ML estimates for materials that may not exist (not first-principles results).

- tetragonal Ti5Si4 (001) with a cubic Mg2Ge (110) overlayer: ML-r2SCAN+rVV10 (remark: this method failed a lab check) work of separation 2.13 J/m²
- non-crystalline Si-B-Ga-O (cation ratio Si:B:Ga = 43:34:23): ML-r2SCAN+rVV10 (remark: a learned potential made the glass) formation energy -2.58 eV/atom
- crystalline SiNi gate electrode on amorphous ZrO2: ML-r2SCAN meta-GGA (remark: a learned potential made the glass) unrelaxed work of separation 1.72 J/m²
- BP (110)–YGa2 interface: ML-r2SCAN meta-GGA interface energy 1.20 J/m²
- ZrSiTe–MoSSe monolayer (S side down) interface: ML-r2SCAN+rVV10 unrelaxed work of separation 0.29 J/m²
- NaAl3As2Te2 (space group P-4m2): ML-r2SCAN meta-GGA static dielectric constant 9.3
- TiAl (101) on a La2SiO5 (−101) substrate: ML-r2SCAN+rVV10 (remark: this method failed a lab check) work of separation 1.32 J/m²
- AlGaN2 (0001)–CaAg interface: ML-r2SCAN meta-GGA interface energy 0.85 J/m²
- amorphous Mo33Ta27Al26Ti14 oxide: ML-r2SCAN+rVV10 (remark: a learned potential made the glass) formation energy -2.83 eV/atom
- V3Fe3Sn2GeO18 (space group P42nm): ML-r2SCAN+U+rVV10 formation energy -1.97 eV/atom
- La (space group Im-3m), dilute Au solute: ML-r2SCAN meta-GGA heat of solution from its element -1.08 eV
- β-Ga2O3 (001)–ScPt interface: ML-r2SCAN with HSE06 band edges (remark: this method failed a lab check) electron barrier -0.08 eV
- BiPO4 (space group Pbcn), (010) surface, from the bulk band edges: ML-r2SCAN meta-GGA ionization energy 7.89 eV
- NbB on ZnO(10-10): ML-r2SCAN with HSE06 band edges (remark: this method failed a lab check) electron barrier 0.00 eV
- Li5Ce5B48 (space group P4mm), neutral boron vacancy, B-rich: ML-r2SCAN meta-GGA formation energy 2.17 eV
- Nb12AcAl11O48 (space group C2/m): ML-HSE06 hybrid DFT estimated band gap 4.69 eV
- Mn2CuHg (space group Fm-3m): ML-r2SCAN meta-GGA estimated band gap 0.00 eV
- Ti (0001) on a TiC (001) substrate: ML-r2SCAN+rVV10 (remark: this method failed a lab check) work of separation 3.99 J/m²
- ZnGa2GeAsP3 (space group P212121), dysprosium substituting for germanium, in the growth environment that most promotes this defect: ML-r2SCAN with HSE06 band edges (remark: further charges may be stable) formation energy with Fermi level in mid gap 2.21 eV
- NiSi2 (111)–SnSe2 monolayer interface: ML-r2SCAN+rVV10 unrelaxed work of separation 0.91 J/m²
- Sm3Ti14SbN18 (space group P3121): ML-HSE06 hybrid DFT (remark: 4f levels left out) estimated band gap 0.00 eV
- In0.875Al0.125As0.875P0.125/GaAs0.25Sb0.75 on InP0.625Sb0.375(001): ML-HSE06+SOC (remark: this method failed a lab check) electron barrier from the first layer into the second 0.36 eV
- SmZnGa (space group P63/mmc): ML-r2SCAN meta-GGA shear modulus 57 GPa
- HoMnAl (space group Imma): ML-r2SCAN meta-GGA (remark: 4f levels left out) estimated band gap 0.00 eV